{"compound": "Ti₂Bi₂Rh₂Au", "space_group": "Cmmm, orthorhombic", "method": "ML-r²SCAN+rVV10", "absorptive part of the interband relative permittivity at 0.75 eV": 39}
{"compound": "Ba₂Ta₇In", "space_group": "P4̄m2, tetragonal", "method": "ML-r²SCAN", "absorptive part of the interband relative permittivity at 3 eV": 14}
{"compound": "Ba₂Al₂Ga₃", "space_group": "C2/m, monoclinic", "system": "(001) facet", "method": "ML-r²SCAN", "azimuthally averaged tensile surface stress [N/m]": 0.5}
{"compound": "SrCr₂S₄", "space_group": "Pmmn, orthorhombic", "method": "ML-r²SCAN and HSE06", "sum of infrared (IR) band intensities [km/mol]": 2225}